These calculated values have been blurred a little, so none is exact

With approximate HSE06 hybrid DFT, we obtain for a complex of gallium incorporated on the hafnium sublattice and lanthanum incorporated on the zirconium sublattice (Ga_Hf–La_Zr) in monoclinic HZO in Pc, #7 (ordered mixed crystal) a binding energy (Ga_Hf^1- + La_Zr^1- -> (Ga_Hf–La_Zr)^2-, energy cost of separating the pair) of 0.1 eV.
With approximate HSE06 hybrid DFT, we obtain for a complex of carbon incorporated on the arsenic sublattice and copper incorporated on the gallium sublattice (C_As–Cu_Ga) in ZB gallium arsenide a binding energy (C_As^1- + Cu_Ga^0 -> (C_As–Cu_Ga)^1-, energy cost of separating the pair) of -0.15 eV.
Calculations on F on O's site next to N on O's site in alpha-quartz GeO2 in P3121 with approximate HSE06 hybrid DFT (remark: the host may rearrange around F_O–N_O(+3); F_O–N_O(+3) may not be converged; F_O–N_O(+1) has rearranged away from the named sites) yield a (3+/1+) defect level above the top of the valence band of 0.14 eV.
Calculations on Ge on Ga's site next to Zn on Ga's site in wurtzite GaN in P63mc with approximate HSE06 hybrid DFT yield a binding energy (neutral defects, energy cost of separating the pair) of 3.67 eV.
With approximate r2SCAN meta-GGA, we obtain for hydrogen interstitial migration in rhombohedral lanthanum aluminate (+1 charge state) a ΔE_m for 3D migration of 0.24 eV.
With approximate HSE06 hybrid DFT, we obtain for a complex of gallium incorporated on the silicon sublattice and a carbon vacancy (Ga_Si–V_C) in 4H-silicon carbide a (0/1−) defect level above the top of the valence band of 3.16 eV.
Calculations on a complex of zirconium incorporated on the lanthanum sublattice and an oxygen vacancy (Zr_La–V_O) in hexagonal lanthanum oxide with approximate HSE06 hybrid DFT yield a (1+/2−) defect level above the top of the valence band of 4.67 eV.
Calculations on a complex of silicon incorporated on the boron sublattice and a nitrogen vacancy (Si_B–V_N) in h-boron nitride in P63/mmc, #194 with approximate HSE06 hybrid DFT (remark: Si_B–v_N(0) has rearranged away from the named sites) yield a binding energy (Fermi level in the middle of the gap, energy cost of separating the pair) of 3.15 eV.
With approximate HSE06 hybrid DFT, we obtain for a complex of oxygen incorporated on the nitrogen sublattice and titanium incorporated on the aluminum sublattice (O_N–Ti_Al) in wurtzite aluminum nitride in P63mc, #186 a (0/1−) defect level below the bottom of the conduction band of 0.82 eV.
With approximate HSE06 hybrid DFT, we obtain for a complex of carbon incorporated on the oxygen sublattice and indium incorporated on the gallium sublattice (C_O–In_Ga) in monoclinic gallium oxide a binding energy (C_O^2- + In_Ga^0 -> (C_O–In_Ga)^2-, energy cost of separating the pair) of 0.16 eV.
Calculations on ruthenium interstitial migration in rutile tin dioxide (+2 charge state) with approximate r2SCAN meta-GGA (remark: At the highest saddle the closed shell isn't the lowest electronic state; If the spin changes on the way, to 2 unpaired electrons, the barrier in r2SCAN could be as low as 1.88 eV) yield a ΔE_m for 3D migration of 2.39 eV.
With approximate HSE06 hybrid DFT, we obtain for a complex of scandium incorporated on the magnesium sublattice and scandium incorporated on the magnesium sublattice (Sc_Mg–Sc_Mg) in rock-salt magnesium oxide a binding energy (Sc_Mg^0 + Sc_Mg^1+ -> (Sc_Mg–Sc_Mg)^1+, energy cost of separating the pair) of 0.76 eV.